Properties predicted by machine learning (not simulated directly).

[ML-r2SCAN, quasi-harmonic to first order] Dy3Ga2Co6B5 (P4/mmm): mean linear thermal expansion coefficient at room temperature from r2SCAN = 8.8 ppm/°C
[ML-r2SCAN meta-GGA] ZrO2-HfO2-Sc2O3 glass (molar ratio 77.9:16.8:5.3) (remark: a learned potential made the glass): total dielectric constant (electronic + ionic) = 23.1